Estimates for ideal, clean interfaces

Nb(110)/CaZrO3(001) stack / surrogate r2SCAN+rVV10 (remark: this method failed a lab check: a work of adhesion's change between two substrates) / reversible work per unit area to separate the interface into two free surfaces: 1.96 J/m2
Sr2Nb2O7(010) on a Sr2PdO3(001) substrate / surrogate r2SCAN+rVV10 / work per unit area to separate the interface into two free surfaces: 1.04 J/m2